Surrogate-model predictions

Q: What does ML-predicted hybrid DFT (HSE06) give for Zn on Al's site next to Zr on Al's site in wurtzite AlN in P63mc?
A: The binding energy of the complex (E$_F$ at the VBM, energy cost of separating the pair) is 0.04 eV.

Q: What does ML-hybrid DFT (HSE06) give for Sb$_\text{C}$–Sn$_\text{C}$ in beta-silicon carbide?
A: The binding energy of the complex (neutral pair from neutral constituents, energy cost of separating the pair) is -0.44 eV.

Task: estimate the ML-predicted hybrid DFT (HSE06) result for a complex of an O atom occupying a N lattice site and a vanadium interstitial in alpha-gallium nitride.
Answer: binding energy of the complex (O$_\text{N}^{•}$ + vanadium$_\text{i}^{••}$ ⇌ (O$_\text{N}$-vanadium$_\text{i}$)$^{•••}$, energy cost of separating the pair) -1.14 eV

Task: estimate the ML-estimated hybrid DFT (HSE06) result for Ge$_\text{Al}$–Cu$_\text{i}$ in sapphire (aluminum oxide).
Answer: binding energy of the complex (neutral pair from neutral constituents, energy cost of separating the pair) 3.66 eV

Task: estimate the ML-predicted hybrid DFT (HSE06) result for O$_\text{Hf}$–Zr$_\text{Hf}$ in baddeleyite-type hafnia.
Answer: binding energy of the complex (E$_F$ at midgap, energy cost of separating the pair) 0.13 eV

Task: estimate the ML-estimated hybrid DFT (HSE06) result for As$_\text{O}$–F$_\text{O}$ in β-gallium(III) oxide in C2/m.
Answer: binding energy of the complex (As$_\text{O}^{×}$ + F$_\text{O}^{•}$ ⇌ (As$_\text{O}$-F$_\text{O}$)$^{•}$, energy cost of separating the pair) 0.23 eV

Q: What does ML-hybrid DFT (HSE06) give for Ga$_\text{Ca}$–Na$_\text{Ca}$ in cubic calcium fluoride?
A: The binding energy of the complex (E$_F$ at the CBM, energy cost of separating the pair) is -0.47 eV.

Q: What does ML-estimated hybrid DFT (HSE06) give for Se$_\text{N}$–V$_\text{N}$ in β-silicon nitride?
A: The binding energy of the complex (E$_F$ at the VBM, energy cost of separating the pair) is -1.21 eV.

Task: estimate the ML-predicted hybrid DFT (HSE06) result for Na on Cu's site next to interstitial C in Cu2O in Pn-3m.
Answer: binding energy of the complex (Na$_\text{Cu}^{×}$ + C$_\text{i}^{••}$ ⇌ (Na$_\text{Cu}$-C$_\text{i}$)$^{••}$, energy cost of separating the pair) 0.5 eV

Task: estimate the ML-estimated hybrid DFT (HSE06) result for S$_\text{Ge}$–V$_\text{Si}$ in zinc blende Si$_{0.5}$Ge$_{0.5}$ (long-range-ordered alloy).
Answer: binding energy of the complex (neutral pair from neutral constituents, energy cost of separating the pair) 2.96 eV

Task: estimate the estimated hybrid DFT (HSE06) result for S$_\text{Ge}$–Cl$_\text{i}$ in diamond-cubic germanium in Fd-3m.
Answer: binding energy of the complex (neutral pair from neutral constituents, energy cost of separating the pair) 1.64 eV

Q: What does ML-predicted hybrid DFT (HSE06) give for Al on C's site next to interstitial Fe in C in Fd-3m?
A: The binding energy of the complex (Al$_\text{C}^{×}$ + Fe$_\text{i}^{•}$ ⇌ (Al$_\text{C}$-Fe$_\text{i}$)$^{•}$, energy cost of separating the pair) is 2.91 eV.

Q: What does ML-hybrid DFT (HSE06) give for Hf$_\text{In}$–S$_\text{P}$ in zinc blende indium phosphide in F-43m?
A: The binding energy of the complex (neutral pair from neutral constituents, energy cost of separating the pair) is -0.35 eV.

Q: What does ML-predicted hybrid DFT (HSE06) give for Ba$_\text{In}$–C$_\text{O}$ in bixbyite indium(III) oxide?
A: The binding energy of the complex (Ba$_\text{In}$′ + C$_\text{O}^{••••}$ ⇌ (Ba$_\text{In}$-C$_\text{O}$)$^{•••}$, energy cost of separating the pair) is 1.99 eV.

Task: estimate the surrogate hybrid DFT (HSE06) result for Ag$_\text{Si}$–Li$_\text{i}$ in diamond cubic silicon in Fd-3m.
Answer: binding energy of the complex (neutral pair from neutral constituents, energy cost of separating the pair) 1.2 eV

Q: What does estimated hybrid DFT (HSE06) give for Ti$_\text{Hf}$–Na$_\text{i}$ in monoclinic ordered Hf$_{0.5}$Zr$_{0.5}$O$_2$ in Pc (long-range-ordered alloy)?
A: The binding energy of the complex (E$_F$ at midgap, energy cost of separating the pair) is 0.35 eV.

Task: estimate the surrogate hybrid DFT (HSE06) result for Ga$_\text{Si}$–Be$_\text{i}$ in low quartz (silica).
Answer: binding energy of the complex (neutral pair from neutral constituents, energy cost of separating the pair) 4.52 eV

Q: What does estimated hybrid DFT (HSE06) give for N$_\text{O}$–Y$_\text{Ga}$ in monoclinic IGZO in P2/m (long-range-ordered alloy)?
A: The binding energy of the complex (N$_\text{O}^{×}$ + Y$_\text{Ga}^{×}$ ⇌ (N$_\text{O}$-Y$_\text{Ga}$)$^{×}$, energy cost of separating the pair) is -0.25 eV.

Task: estimate the ML-hybrid DFT (HSE06) result for As$_\text{O}$–Zr$_\text{La}$ in hexagonal lanthana in P-3m1.
Answer: binding energy of the complex (E$_F$ at the CBM, energy cost of separating the pair) 0.8 eV

Q: What does estimated hybrid DFT (HSE06) give for Ti$_\text{B}$–C$_\text{i}$ in h-boron nitride in P6$_3$/mmc?
A: The binding energy of the complex (neutral pair from neutral constituents, energy cost of separating the pair) is 1.93 eV.

Task: estimate the estimated hybrid DFT (HSE06) result for In$_\text{Zr}$–Mg$_\text{Zr}$ in monoclinic zirconium dioxide.
Answer: binding energy of the complex (In$_\text{Zr}^{×}$ + Mg$_\text{Zr}^{•}$ ⇌ (In$_\text{Zr}$-Mg$_\text{Zr}$)$^{•}$, energy cost of separating the pair) 0.79 eV

Task: estimate the ML-hybrid DFT (HSE06) result for Fe$_\text{Mo}$–In$_\text{Mo}$ in molybdenite (molybdenum disulphide) in P6$_3$/mmc.
Answer: binding energy of the complex (neutral pair from neutral constituents, energy cost of separating the pair) -0.06 eV

Task: estimate the ML-estimated hybrid DFT (HSE06) result for F on O's site next to O on Zn's site in wurtzite ZnO in P63mc.
Answer: binding energy of the complex (E$_F$ at the CBM, energy cost of separating the pair) 2.48 eV

Task: estimate the ML-predicted hybrid DFT (HSE06) result for Ga$_\text{Hf}$–Zn$_\text{Hf}$ in hafnon (hafnium silicate).
Answer: binding energy of the complex (Ga$_\text{Hf}$′ + Zn$_\text{Hf}$′′ ⇌ (Ga$_\text{Hf}$-Zn$_\text{Hf}$)′′′, energy cost of separating the pair) -0.48 eV